Estimated by a model fitted to DFT

{"compound": "4H-silicon carbide", "system": "nearest-neighbor Se_Si–W_C pair", "method": "surrogate hybrid DFT (HSE06)", "remark": "shallow levels aren't counted", "transition level above valence band (+4/+2) [eV]": 0.57}
{"compound": "rutile stannic oxide", "system": "nearest-neighbor Ti_Sn–V_O pair", "method": "ML-predicted hybrid DFT (HSE06)", "binding energy (positive if they attract) (between neutral defects) [eV]": 0.01}
{"compound": "hafnium dioxide (HfO2)", "space_group": "Pca21, orthorhombic", "system": "nearest-neighbor Ti_Hf–Fe_i pair", "method": "ML-estimated hybrid DFT (HSE06)", "binding energy (positive if they attract) (Ti_Hf(0) + Fe_i(+4) → Ti_Hf–Fe_i(+4)) [eV]": 0.7}
{"compound": "corundum (aluminium oxide)", "system": "nearest-neighbor Mg_Al–W_Al pair", "method": "ML-estimated hybrid DFT (HSE06)", "binding energy (positive if they attract) (Fermi level at the valence band's top) [eV]": 0.39}
{"compound": "gallium(III) nitride (GaN)", "system": "nearest-neighbor Cl_i–F_i pair", "method": "surrogate hybrid DFT (HSE06)", "binding energy (positive if they attract) (Fermi level at the conduction band's bottom) [eV]": 0.31}
{"compound": "carbon (C)", "space_group": "Fd-3m, cubic", "system": "nearest-neighbor P_C–Pd_C pair", "method": "estimated hybrid DFT (HSE06)", "remark": "shallow levels aren't counted", "transition level above valence band (+2/+1) [eV]": 0.01}
{"compound": "wurtzite AlN", "space_group": "P63mc", "system": "Zr on Al's site next to interstitial Fe", "method": "surrogate hybrid DFT (HSE06)", "binding energy (positive if they attract) (Zr_Al(+1) + Fe_i(0) → Zr_Al–Fe_i(+1)) [eV]": 0.56}
{"compound": "silicon (Si)", "system": "migration of the Au_Si–V_Si pair, q = +1", "method": "ML-DFT (r2SCAN)", "migration barrier [eV]": 1.13}
{"compound": "IGZO (InGaZnO4)", "space_group": "P2/m, monoclinic", "system": "nearest-neighbor Ag_Zn–V_Ga pair, ordered alloy phase", "method": "surrogate hybrid DFT (HSE06)", "remark": "shallow levels aren't counted", "transition level above valence band (+1/0) [eV]": 0.59}
{"compound": "cubic calcium fluoride", "system": "nearest-neighbor Cl_F–O_i pair", "method": "ML-estimated hybrid DFT (HSE06)", "binding energy (positive if they attract) (Cl_F(+1) + O_i(0) → Cl_F–O_i(+1)) [eV]": 1.41}
{"compound": "α-quartz SiO2", "space_group": "P3221", "system": "F on O's site next to Na on Si's site", "method": "ML-predicted hybrid DFT (HSE06)", "binding energy (positive if they attract) (F_O(+1) + Na_Si(+1) → F_O–Na_Si(+2)) [eV]": 1.58}
{"compound": "lanthanum(III) oxide (La2O3)", "space_group": "P-3m1, trigonal", "system": "migration of the palladium interstitial, hexagonal, q = 0", "method": "ML-hybrid DFT (HSE06)", "migration barrier [eV]": 0.63}